Neural-network predictions for known or invented materials (not calculations):

Calculations on a N_Se center in monoclinic Cu6Zn3Sn3Se4S8 (Cm) (in the growth that favours it most) with ML-r²SCAN with HSE06 band edges (remark: further charges may be stable) yield an E_form (EF at midgap) of 2.77 eV. With ML-r²SCAN with HSE06 band edges, we obtain for a V_Ga center in monoclinic gallium indium nitride (GaIn2N3) (Cc) (in the growth that favours it most) (remark: further charges may be stable) an E_form (EF at midgap) of 4.78 eV. Calculations on a Pd_Mg center in orthorhombic magnesium mercury sulfide (MgHg2S3) (Fmmm) with an ML model of the study of a defect (r²SCAN, against HSE06's band edges, with one trapped carrier's self-interaction removed) (remark: further charges may be stable) yield a defect formation enthalpy at mid-gap EF under the growth conditions most favourable to the defect of 0.84 eV. With ML-r²SCAN with HSE06 band edges, we obtain for vanadium on the Cu site in hexagonal Dy3CuGeSe7 (P6_3) (in the growth that favours it most) (remark: further charges may be stable) an E_form (EF at midgap) of 1.36 eV. Calculations on O vacancy in Bi12SnO20 (I23) (in the growth that favours it most) with ML-r²SCAN with HSE06 band edges (remark: further charges may be stable) yield an E_form (EF at midgap) of 0.29 eV. With ML-r²SCAN with HSE06 band edges, we obtain for a Zn_Sc center in cubic scandium carbide (Sc4C3) (I-43d) (in the growth that favours it most) (remark: further charges may be stable) an E_form (EF at midgap) of 1.34 eV. With ML-r²SCAN with HSE06 band edges, we obtain for a V_Te center in monoclinic gallium aluminum telluride (Ga2AlTe3) (C2/m) (in the growth that favours it most) (remark: further charges may be stable) an E_form (EF at midgap) of 1.70 eV. Calculations on a S_i center in triclinic Co7SiGe7TeS32 (P1) (in the growth that favours it most) with ML-r²SCAN+rVV10 with HSE06 band edges (remark: further charges may be stable) yield an E_form (EF at midgap) of 1.15 eV. With ML-r²SCAN with HSE06 band edges, we obtain for a N_Ge center in monoclinic BaGe(PO4)2 (C2/m) (in the growth that favours it most) (remark: further charges may be stable) an E_form (EF at midgap) of 5.03 eV. With ML-r²SCAN with HSE06 band edges, we obtain for an Au_i center in monoclinic Cd2(SO4)(OH)2 (C2/c) (in the growth that favours it most) (remark: further charges may be stable) an E_form (EF at midgap) of 2.15 eV. Calculations on a Fe_Zr center in orthorhombic perovskite PZO (Pbam) (in the growth that favours it most) with ML-r²SCAN with HSE06 band edges (remark: further charges may be stable) yield an E_form (EF at midgap) of 0.08 eV. With an ML model of the study of a defect (r²SCAN, against HSE06's band edges), we obtain for interstitial H in HfGeO4 (I41/a) (remark: further charges may be stable) a defect formation enthalpy at mid-gap EF under the growth conditions most favourable to the defect of 1.33 eV. Calculations on interstitial V in AlVO4 (I41/a) (in the growth that favours it most) with ML-r²SCAN with HSE06 band edges (remark: further charges may be stable) yield an E_form (EF at midgap) of 0.66 eV. Calculations on a Sb_S center in hexagonal CdS (cadmium sulphide) (P6_3mc) (in the growth that favours it most) with ML-r²SCAN+rVV10 with HSE06 band edges (remark: further charges may be stable) yield an E_form (EF at midgap) of 1.53 eV. Calculations on a Ni_W center in rhombohedral indium tungsten oxide (In6WO12) (R-3) (in the growth that favours it most) with ML-r²SCAN with HSE06 band edges (remark: further charges may be stable) yield an E_form (EF at midgap) of 3.46 eV. With ML-r²SCAN with HSE06 band edges, we obtain for interstitial O in Zn4OS3 (Pmn21) (in the growth that favours it most) (remark: further charges may be stable) an E_form (EF at midgap) of 2.04 eV.